# ML estimates for materials that may not exist

1. P63/mmc Ti(10-11) on P2/c ScNbO4(010): ML-r2SCAN+rVV10 with HSE06 band edges (remark: this method failed a lab check) n-type barrier height 0.7 eV
2. orthorhombic PtSi(101)/tetragonal PbTiO3(100) contact: ML-r2SCAN+rVV10 with HSE06 band edges (remark: this method failed a lab check) n-type barrier height 0.6 eV
3. orthorhombic CoB(001)/trigonal BaMg2Bi2(0001) contact: ML-r2SCAN+rVV10 with HSE06 band edges (remark: this method failed a lab check) n-type barrier height 0.4 eV
4. bcc Ta(100)/orthorhombic ScAlN2(100) [wurtzite (11-20)] contact: ML-r2SCAN+rVV10 with HSE06 band edges (remark: this method failed a lab check) n-type barrier height 1.5 eV
5. B2 YAg(100)/cubic Cu3VS4(100) contact, coincidence cell 2: ML-r2SCAN+rVV10 with HSE06 band edges (remark: this method failed a lab check) n-type barrier height 0.7 eV
6. P63/mmc Ti2AlN(0001) on F-43m BeS(110): ML-r2SCAN+rVV10 with HSE06 band edges (remark: this method failed a lab check) n-type barrier height 1.0 eV
7. cubic TiC(100)/TiO2(100) [P42/mnm] contact: ML-r2SCAN+rVV10 with HSE06 band edges (remark: this method failed a lab check) n-type barrier height 0.6 eV
8. cubic PtAl(100)/hexagonal CdS(11-20) contact: ML-r2SCAN+rVV10 with HSE06 band edges (remark: this method failed a lab check) n-type barrier height 0.4 eV
9. Cmcm Pd3Te2(010) on F-43m AlSb(100): ML-r2SCAN+rVV10 with HSE06 band edges (remark: this method failed a lab check) n-type barrier height 1.1 eV
10. P63/mmc Re(0001) on Pnma MoO3(100): ML-r2SCAN+rVV10 with HSE06 band edges (remark: this method failed a lab check) n-type barrier height 0.2 eV
11. trigonal TiTe2(0001)/ferroelectric orthorhombic ZrO2(100) contact: ML-r2SCAN+rVV10 with HSE06 band edges (remark: this method failed a lab check) n-type barrier height 2.3 eV
12. hexagonal Sr(10-11)/trigonal CaMg2Sb2(0001) contact: ML-r2SCAN+rVV10 with HSE06 band edges (remark: this method failed a lab check) n-type barrier height 0.3 eV
13. Fm-3m Ag(100) on Fm-3m CdO(100): ML-r2SCAN+rVV10 with HSE06 band edges (remark: this method failed a lab check) n-type barrier height -0.7 eV
14. tetragonal W2B(101)/rhombohedral CsICl2(0001) contact, coincidence cell 2: ML-r2SCAN+rVV10 with HSE06 band edges (remark: this method failed a lab check) n-type barrier height 1.8 eV
15. fcc Co(111)/apatite Ca5P3O12F(0001) contact: ML-r2SCAN+rVV10 with HSE06 band edges (remark: this method failed a lab check) n-type barrier height 3.6 eV
16. P-3m1 PtTe2(0001) on P63/mmc BN(0001): ML-r2SCAN+rVV10 with HSE06 band edges (remark: this method failed a lab check) n-type barrier height 3.2 eV
17. Pm-3m LaPb3(100) on Fm-3m LaN(100): ML-r2SCAN+rVV10 with HSE06 band edges (remark: this method failed a lab check) n-type barrier height -0.5 eV
18. fcc Au(100)/hexagonal GaN(11-20) contact, coincidence cell 2: ML-r2SCAN+rVV10 with HSE06 band edges (remark: this method failed a lab check) n-type barrier height 1.3 eV
19. hcp Tl(10-10)/rock-salt MgO(100) contact, coincidence cell 2: ML-r2SCAN+rVV10 with HSE06 band edges (remark: this method failed a lab check) n-type barrier height 3.5 eV
20. hexagonal NiSb(10-10)/tetragonal TeO2(101) contact: ML-r2SCAN+rVV10 with HSE06 band edges (remark: this method failed a lab check) n-type barrier height 1.6 eV
21. cubic Laves phase PrPt2(111)/rhombohedral Sb2TeSe2(0001) contact: ML-r2SCAN+rVV10 with HSE06 band edges (remark: this method failed a lab check; 4f levels left out) n-type barrier height -0.1 eV
22. Fm-3m Cu(100) on Fm-3m Li2Te(111): ML-r2SCAN+rVV10 with HSE06 band edges (remark: this method failed a lab check) n-type barrier height 1.0 eV
23. C40 TaGe2(10-10)/orthorhombic Si2CN4(100) contact: ML-r2SCAN+rVV10 with HSE06 band edges (remark: this method failed a lab check) n-type barrier height 3.1 eV
24. hexagonal Ti2GaC(0001)/rhombohedral CdCl2(0001) contact, coincidence cell 2: ML-r2SCAN+rVV10 with HSE06 band edges (remark: this method failed a lab check) n-type barrier height 0.6 eV